# Predictions of a model fitted to DFT for known or invented materials (not first-principles results)

Calculations on amorphous Ge49Ti28Nb18Al5 oxide with ML-r2SCAN with HSE06's shift (remark: a learned potential made the glass; this method failed a lab check) yield a predicted Tauc gap of 4.52 eV.

Calculations on Se0.44Ge0.34W0.22 glass with ML-r2SCAN with HSE06's shift (remark: a learned potential made the glass; this method failed a lab check) yield a predicted Tauc gap of 1.42 eV.

Calculations on hafnium scandium silicon oxynitride glass (Hf0.82Sc0.12Si0.06O1.293N0.431) with ML-r2SCAN with HSE06's shift (remark: a learned potential made the glass; this method failed a lab check) yield a predicted Tauc gap of 3.85 eV.

With ML-r2SCAN with HSE06's shift, we obtain for silicon calcium oxynitride glass (Si0.72Ca0.28O0.326N0.929) (remark: a learned potential made the glass; this method failed a lab check) a predicted Tauc gap of 4.65 eV.

With ML-r2SCAN with HSE06's shift, we obtain for amorphous Hf60N24Ba16 oxynitride with 40% N (remark: a learned potential made the glass; this method failed a lab check) a predicted Tauc gap of 3.29 eV.

With ML-r2SCAN with HSE06's shift, we obtain for silicon magnesium oxynitride glass (Si0.86Mg0.14O1.376N0.323) (remark: a learned potential made the glass; this method failed a lab check) a predicted Tauc gap of 5.84 eV.

Calculations on Ca0.54Te0.29Se0.17 glass with ML-r2SCAN with HSE06's shift (remark: a learned potential made the glass; this method failed a lab check) yield a predicted Tauc gap of 2.53 eV.

Calculations on Se0.7S0.19As0.08Si0.03 glass with ML-r2SCAN with HSE06's shift (remark: a learned potential made the glass; this method failed a lab check) yield a predicted Tauc gap of 1.61 eV.

Calculations on Se0.73As0.18Te0.09 glass with ML-r2SCAN with HSE06's shift (remark: a learned potential made the glass; this method failed a lab check) yield a predicted Tauc gap of 1.27 eV.

With ML-r2SCAN with HSE06's shift, we obtain for amorphous Al45Ta35Y15B5 oxynitride with 45% N (remark: a learned potential made the glass; this method failed a lab check) a predicted Tauc gap of 3.62 eV.

Calculations on amorphous Hf77Co18La5 oxide with ML-r2SCAN with HSE06's shift (remark: a learned potential made the glass; this method failed a lab check) yield a predicted Tauc gap of 4.50 eV.

Calculations on Al0.59La0.31Ti0.1O1.55 glass with ML-r2SCAN with HSE06's shift (remark: a learned potential made the glass; this method failed a lab check) yield a predicted Tauc gap of 4.72 eV.

With ML-r2SCAN with HSE06's shift, we obtain for amorphous Si62Ti38 oxide (remark: a learned potential made the glass; this method failed a lab check) a predicted Tauc gap of 4.70 eV.

Calculations on amorphous Nb63Ti32Pt5 oxide with ML-r2SCAN with HSE06's shift (remark: a learned potential made the glass; this method failed a lab check) yield a predicted Tauc gap of 4.01 eV.

Calculations on amorphous Au55Si25Hf12Zr8 oxide with ML-r2SCAN with HSE06's shift (remark: a learned potential made the glass; this method failed a lab check) yield a predicted Tauc gap of 3.58 eV.

With ML-r2SCAN with HSE06's shift, we obtain for amorphous Sr76Te24 oxide (remark: a learned potential made the glass; this method failed a lab check) a predicted Tauc gap of 3.66 eV.

With ML-r2SCAN with HSE06's shift, we obtain for Al0.63Mg0.3Ta0.07O1.42 glass (remark: a learned potential made the glass; this method failed a lab check) a predicted Tauc gap of 5.37 eV.

Calculations on Sn0.47Zn0.33Si0.2O1.67 glass with ML-r2SCAN with HSE06's shift (remark: a learned potential made the glass; this method failed a lab check) yield a predicted Tauc gap of 2.75 eV.

Calculations on S0.41In0.29Ge0.18As0.12 glass with ML-r2SCAN with HSE06's shift (remark: a learned potential made the glass; this method failed a lab check) yield a predicted Tauc gap of 0.92 eV.

Calculations on amorphous As30Ge32Se38 with ML-r2SCAN with HSE06's shift (remark: a learned potential made the glass; this method failed a lab check) yield a predicted Tauc gap of 0.98 eV.

Calculations on zirconium hafnium oxynitride glass (Zr0.6Hf0.4O1.106N0.596) with ML-r2SCAN with HSE06's shift (remark: a learned potential made the glass; this method failed a lab check) yield a predicted Tauc gap of 3.32 eV.

With ML-r2SCAN with HSE06's shift, we obtain for S0.49As0.25Se0.22In0.04 glass (remark: a learned potential made the glass; this method failed a lab check) a predicted Tauc gap of 1.83 eV.

Calculations on W0.89Ta0.11Ox glass with ML-r2SCAN with HSE06's shift (remark: a learned potential made the glass; this method failed a lab check) yield a predicted Tauc gap of 3.93 eV.

Calculations on Se0.46Ge0.31Si0.23 glass with ML-r2SCAN with HSE06's shift (remark: a learned potential made the glass; this method failed a lab check) yield a predicted Tauc gap of 1.12 eV.

Calculations on amorphous Fe57Si22B21 oxynitride with 12% N with ML-r2SCAN with HSE06's shift (remark: a learned potential made the glass; this method failed a lab check) yield a predicted Tauc gap of 4.12 eV.

Calculations on amorphous Ta47Hf30Al23 oxide with ML-r2SCAN with HSE06's shift (remark: a learned potential made the glass; this method failed a lab check) yield a predicted Tauc gap of 4.87 eV.

Calculations on amorphous Y48Ni44Ti8 oxide with ML-r2SCAN with HSE06's shift (remark: a learned potential made the glass; this method failed a lab check) yield a predicted Tauc gap of 4.22 eV.

Calculations on amorphous Sc12Ge88 with ML-r2SCAN with HSE06's shift (remark: a learned potential made the glass; this method failed a lab check) yield a predicted Tauc gap of 0.75 eV.

With ML-r2SCAN with HSE06's shift, we obtain for amorphous As19Ga8Se73 (remark: a learned potential made the glass; this method failed a lab check) a predicted Tauc gap of 1.45 eV.

With ML-r2SCAN with HSE06's shift, we obtain for Ta0.49Si0.27Al0.18Ti0.06O2.16 glass (remark: a learned potential made the glass; this method failed a lab check) a predicted Tauc gap of 4.71 eV.

With ML-r2SCAN with HSE06's shift, we obtain for amorphous Ge30Si16Te39Se15 (remark: a learned potential made the glass; this method failed a lab check) a predicted Tauc gap of 0.78 eV.

With ML-r2SCAN with HSE06's shift, we obtain for YScOx glass (Y:Sc = 96:4) (remark: a learned potential made the glass; this method failed a lab check) a predicted Tauc gap of 5.18 eV.